These calculated values have been blurred a little, so none is exact.

The table lists the approximate DFT-HSE06 (0/+) donor level above the valence band for a pair made of Si-site B and C-site O in 4H-SiC as 2.61 eV.
Here the (+/3+) transition level above the valence band for a pair made of an O vacancy defect and an interstitial H atom in hafnon (HfSiO4) (remark: the atom fills the vacancy) is given by approximate DFT-r2SCAN as about 1.63 eV.
In the approximate PBE0 description of a pair made of O-site N and an interstitial H atom in rutile GeO2 (remark: N_O–H_i(+4) may not be converged), the (+/4+) transition level above the valence band is about 0.10 eV.
In approximate PBE0, the (3−/2−) triple acceptor level above the valence band associated with B vacancy in h-BN (P63/mmc) (remark: v_B(-3) may not be converged; v_B can rearrange into a lower defect) is 5.03 eV.
Going by approximate PBE0, the (0/+) donor level above the valence band for a pair made of Si-site Al and O-site N in α-quartz SiO2 (P3_221) should be 1.7 eV.
The (2+/4+) transition level above the valence band obtained with approximate DFT-r2SCAN for O-site N in C-type Y2O3 is about 0.8 eV.
For a system consisting of a pair made of O-site N and Ge-site P in α-quartz GeO2 (P3_121), the approximate DFT-HSE06 (+/2+) double donor level above the valence band is -0.09 eV.
For a pair made of O-site F and In-site Mg in bixbyite In2O3 (Ia-3), we find the approximate DFT-HSE06 (0/+) donor level above the valence band to be 0.52 eV.
When Pt on Si's site next to interstitial F in diamond cubic Si (Fd-3m) is treated with approximate DFT-r2SCAN, the (0/+) donor level above the valence band is 0.40 eV.
For the acceptor ionization energy (−/0) for a pair made of Ga-site Fe and Ga-site Zn in wurtzite GaN (P6_3mc), the approximate DFT-HSE06 value is 0.7 eV.
For a system consisting of a pair made of Si-site Mg and an interstitial O atom in 4H-SiC (P6_3mc), the approximate DFT-HSE06 acceptor ionization energy (−/0) is 0.7 eV.
Checked the approximate PBE0 (4+/6+) transition level above the valence band for Ga on Hf's site next to N on O's site in HfZrO4 (Pc, an ordered alloy) (remark: Ga_Hf–N_O(+6) may not be converged; Ga_Hf–N_O(+4) has rearranged away from the named sites) and got 0.86 eV.
